compound, theory, remark, tensile modulus [GPa]
a-BiTaAgS (atomic ratio Bi:Ta:Ag:S = 29:22:12:37), ML-r²SCAN+rVV10, a learned potential made the glass, 46.2
a-SiC0.333 (2.644 g/cm3), ML-r²SCAN+rVV10, a learned potential made the glass, 173
"a-Ti–Hf–Bi–O (13.4 at.% Ti, 10.9 at.% Hf, 10.9 at.% Bi and 64.9 at.% O)", ML-r²SCAN+rVV10, a learned potential made the glass, 97
a-TiSbS (atomic ratio Ti:Sb:S = 25:43:32), ML-r²SCAN+rVV10, a learned potential made the glass, 41.7